formula, space group, system, method, remark, transition level below conduction band (+1/0) [eV]
NaGaGe, F4̄3m, germanium-on-gallium antisite defect, ML-HSE, further charges may be stable, 0.00